IrNi/a-ZrO2
functional: ML-DFT-r2SCAN
remark: a learned potential made the glass
unrelaxed W_ad: 2.10 J/m^2

Cr3Mn/a-Al2O3, with 4.5 interfacial O atoms per nm²
functional: ML-DFT-r2SCAN
remark: a learned potential made the glass
unrelaxed W_ad: 2.09 J/m^2